Calculated results with some random noise added

Task: estimate the approximate r2SCAN meta-GGA result for diffusion of the As_{Si}-V_{Si} complex in diamond-cubic Si (Fd-3m) (singly negative, unpaired electrons: 2) (remark: If the spin changes on the way, to 0 unpaired electrons, the barrier in r2SCAN could be as low as 1.15 eV; If the spin changes on the way, to 0 unpaired electrons, the barrier in HSE06 could be as low as 1.19 eV).
Answer: migration barrier in all three dimensions 1.12 eV